# Output of a DFT surrogate for known or invented materials

When LiCa3O8 in P6_3mc, no. 186 is calculated with ML-r²SCAN+U (remark: without LO-TO splitting), the highest phonon wavenumber at q = 0 (without LO–TO splitting) is 1067 cm^-1. We ran ML-r²SCAN+rVV10 on Hg3Zn2TeSe4 in Imm2, no. 44 (remark: without LO-TO splitting) and found that its highest phonon wavenumber at q = 0 (without LO–TO splitting) is 209 cm^-1. When MnMoSnO6 in P4_2nm, no. 102 is calculated with ML-r²SCAN+U (remark: without LO-TO splitting), the highest phonon wavenumber at q = 0 (without LO–TO splitting) is 792 cm^-1. When K6Ca2Hg3Te4Se3 in P42_12, no. 90 is calculated with ML-r²SCAN+rVV10 (remark: without LO-TO splitting), the highest phonon wavenumber at q = 0 (without LO–TO splitting) is 207 cm^-1. When GdScH2Br4 in P-6m2, no. 187 is calculated with ML-r²SCAN+rVV10 (remark: without LO-TO splitting), the highest phonon wavenumber at q = 0 (without LO–TO splitting) is 1170 cm^-1. We ran ML-r²SCAN+rVV10 on Cs2TiP2 in Pmn2_1, no. 31 (remark: without LO-TO splitting) and found that its highest phonon wavenumber at q = 0 (without LO–TO splitting) is 438 cm^-1. We ran ML-HSE06 on MoSiO5 in C2/c, no. 15 (remark: without LO-TO splitting) and found that its highest phonon wavenumber at q = 0 (without LO–TO splitting) is 1108 cm^-1. We ran ML-r2SCAN on CuAuS4 in P2/c, no. 13 (remark: without LO-TO splitting) and found that its highest phonon wavenumber at q = 0 (without LO–TO splitting) is 450 cm^-1. When MgZnO2 in R3 is calculated with ML-r2SCAN (remark: without LO-TO splitting), the highest phonon wavenumber at q = 0 (without LO–TO splitting) is 599 cm^-1. We ran ML-r²SCAN+U on Lu2MnHfO6 in I4/m, no. 87 (remark: without LO-TO splitting) and found that its highest phonon wavenumber at q = 0 (without LO–TO splitting) is 688 cm^-1. When Ga2MgMoO6 in Fm-3m, no. 225 is calculated with ML-r2SCAN (remark: without LO-TO splitting), the highest phonon wavenumber at q = 0 (without LO–TO splitting) is 766 cm^-1. When Dy2O3 in P-3m1 is calculated with ML-r2SCAN (remark: without LO-TO splitting), the highest phonon wavenumber at q = 0 (without LO–TO splitting) is 501 cm^-1. When CuAl5Se8 in Cmce is calculated with ML-r²SCAN+rVV10 (remark: without LO-TO splitting), the highest phonon wavenumber at q = 0 (without LO–TO splitting) is 420 cm^-1. When AlVW2O10 in P-4, no. 81 is calculated with ML-r2SCAN (remark: without LO-TO splitting), the highest phonon wavenumber at q = 0 (without LO–TO splitting) is 1060 cm^-1. When Rb3OCl in Pnma is calculated with ML-r²SCAN+rVV10 (remark: without LO-TO splitting), the highest phonon wavenumber at q = 0 (without LO–TO splitting) is 307 cm^-1. When Cu2BiY2TaO3F12 in Cc, no. 9 is calculated with ML-r²SCANh (remark: without LO-TO splitting), the highest phonon wavenumber at q = 0 (without LO–TO splitting) is 842 cm^-1. When LaCo4Si2Ag2Ru3 in P-3m1, no. 164 is calculated with ML-r2SCAN (remark: without LO-TO splitting), the highest phonon wavenumber at q = 0 (without LO–TO splitting) is 382 cm^-1. We ran ML-r2SCAN on Mg8Bi7PbO24 in R-3 (remark: without LO-TO splitting) and found that its highest phonon wavenumber at q = 0 (without LO–TO splitting) is 604 cm^-1. We ran ML-r2SCAN on Cu8H7 in P21/c (remark: without LO-TO splitting) and found that its highest phonon wavenumber at q = 0 (without LO–TO splitting) is 1446 cm^-1. When Sr2AlVO6 in R3, no. 146 is calculated with ML-r2SCAN (remark: without LO-TO splitting), the highest phonon wavenumber at q = 0 (without LO–TO splitting) is 803 cm^-1. We ran ML-r2SCAN on YAl4Zn4In7O20 in Pna2_1, no. 33 (remark: without LO-TO splitting) and found that its highest phonon wavenumber at q = 0 (without LO–TO splitting) is 810 cm^-1. We ran ML-r²SCAN+rVV10 on Ba3U2CdTe4S15 in P1, no. 1 (remark: without LO-TO splitting) and found that its highest phonon wavenumber at q = 0 (without LO–TO splitting) is 414 cm^-1. When Sr8Ca2GeSi5O16(BO3)4 in P2 is calculated with ML-r2SCAN (remark: without LO-TO splitting), the highest phonon wavenumber at q = 0 (without LO–TO splitting) is 1368 cm^-1. When Ca3Sc4Al2O12 in C2 is calculated with ML-r2SCAN (remark: without LO-TO splitting), the highest phonon wavenumber at q = 0 (without LO–TO splitting) is 761 cm^-1. When SbAsN12 in Pmmn, no. 59 is calculated with ML-r²SCAN+rVV10 (remark: without LO-TO splitting), the highest phonon wavenumber at q = 0 (without LO–TO splitting) is 2366 cm^-1. We ran ML-r2SCAN on Y2FeHgF6 in P222_1, no. 17 (remark: without LO-TO splitting) and found that its highest phonon wavenumber at q = 0 (without LO–TO splitting) is 458 cm^-1. We ran ML-r2SCAN on ScInSn2O7 in Fd-3m (remark: without LO-TO splitting) and found that its highest phonon wavenumber at q = 0 (without LO–TO splitting) is 770 cm^-1. We ran ML-r2SCAN on Y4Mg4Ni9Ge10 in Pmm2, no. 25 (remark: without LO-TO splitting) and found that its highest phonon wavenumber at q = 0 (without LO–TO splitting) is 310 cm^-1. We ran ML-r2SCAN on K3La2NdZn6O21 in Cc, no. 9 (remark: without LO-TO splitting) and found that its highest phonon wavenumber at q = 0 (without LO–TO splitting) is 1002 cm^-1. When SrLa3Fe3CrO12 in R3, no. 146 is calculated with ML-r²SCAN+U (remark: without LO-TO splitting), the highest phonon wavenumber at q = 0 (without LO–TO splitting) is 722 cm^-1. We ran ML-r2SCAN on rynersonite (calcium metatantalate) (remark: without LO-TO splitting) and found that its highest phonon wavenumber at q = 0 (without LO–TO splitting) is 914 cm^-1. When Li3Hf3ScV6Ge9 in C222, no. 21 is calculated with ML-r2SCAN (remark: without LO-TO splitting), the highest phonon wavenumber at q = 0 (without LO–TO splitting) is 404 cm^-1.